Machine-learning estimates, not calculations

According to estimated r²SCAN+rVV10, P6/mmm CoSn(10-10) with a Pm-3m TiRu(110) overlayer has a work of separation of 3.68 J/m².
At the estimated r²SCAN+rVV10 level, Fd-3m TiW(110) [bcc (110)] with an I4/mcm Hf2Si(001) overlayer shows a work of separation of 4.08 J/m².
At the estimated r²SCAN+rVV10 level, Pnma SrCaSi(100) with a P-3m1 BaMg2P2(0001) overlayer shows a work of separation of 1.07 J/m².
According to estimated r²SCAN+rVV10, Cmcm CsCuO(110) with a Fm-3m Au(111) overlayer (remark: this method failed a lab check: work of separation) has a work of separation of 0.53 J/m².
According to estimated r²SCAN+rVV10, the OsB2(210)–Ag(001) interface (remark: this method has passed no lab check, and failed one on pairs that react) has a work of separation of 2.19 J/m².
At the estimated r²SCAN+rVV10 level, P3_121 Te(10-10) with a P6_3/mmc C(0001) overlayer (remark: this method failed a lab check: work of separation) shows a work of separation of 0.24 J/m².
According to estimated r²SCAN+rVV10, the B-terminated HfB2(0001)–Rh(111) interface (remark: this method has passed no lab check, and failed one on pairs that react) has a work of separation of 5.39 J/m².
At the estimated r²SCAN+rVV10 level, F-43m ZnTe(100) with a Fd-3m TiW(100) [bcc (100)] overlayer (remark: this method failed a lab check: work of separation) shows a work of separation of 2.17 J/m².
According to estimated r²SCAN+rVV10, the TiSi(110)–RuAl(110) interface (remark: this method has passed no lab check, and failed one on pairs that react) has a work of separation of 3.57 J/m².
At the estimated r²SCAN+rVV10 level, I4/mmm In(110) on R-3m RbHoO2(10-14) (remark: this method failed a lab check: work of separation) shows a work of separation of 0.64 J/m².
According to estimated r²SCAN+rVV10, Fd-3m ZrW2(111) with a P6_3/mmc Os(0001) overlayer has a work of separation of 6.32 J/m².
According to estimated r²SCAN+rVV10, Pm-3n Nb3Te(111) with a P-3m1 TiSe2(0001) overlayer has a work of separation of 2.19 J/m².
According to estimated r²SCAN+rVV10, Fm-3m TiC(100) with a P2_1/c Co2Al9(001) overlayer has a work of separation of 2.86 J/m².
According to estimated r²SCAN+rVV10, Cmcm Nb2B3(010) with an Immm Nb3B4(001) overlayer has a work of separation of 6.76 J/m².
At the estimated r²SCAN+rVV10 level, P6_3mc AlN(10-10) with a P6_3/mmc Ru(10-11) overlayer (remark: this method failed a lab check: work of separation) shows a work of separation of 2.83 J/m².
At the estimated r²SCAN+rVV10 level, Pm-3m ErMg(100) with a Pm-3m LaSn3(110) overlayer shows a work of separation of 2.39 J/m².
According to estimated r²SCAN+rVV10, the MgCO3(10−14)–Ir(001) interface (remark: this method failed a lab check: a work of adhesion's change between two substrates) has a work of separation of 0.65 J/m².
At the estimated r²SCAN+rVV10 level, Pnnm CrB4(101) with a Fm-3m Co2MnSi(110) overlayer shows a work of separation of 3.77 J/m².
At the estimated r²SCAN+rVV10 level, P42/mnm TiO2(100) on Cmce LaOS(201) shows a work of separation of 0.98 J/m².
According to estimated r²SCAN+rVV10, P6_3/mmc Sr(10-11) with a Fm-3m VN(100) overlayer has a work of separation of 1.17 J/m².
According to estimated r²SCAN+rVV10, the YAlO3(100)–Os(0001) interface (remark: this method failed a lab check: a work of adhesion's change between two substrates) has a work of separation of 1.43 J/m².
At the estimated r²SCAN+rVV10 level, I4/mmm NbPd3(001) on Fm-3m ThP(100) shows a work of separation of 2.66 J/m².
According to estimated r²SCAN+rVV10, Be(0001) on Si2N2O(010) (sinoite structure) (remark: this method failed its lab check) has a work of separation of 1.88 J/m².
At the estimated r²SCAN+rVV10 level, F-43m BAs(111)B with a P6_3/mmc Zn(0001) overlayer (remark: this method failed a lab check: work of separation) shows a work of separation of 1.75 J/m².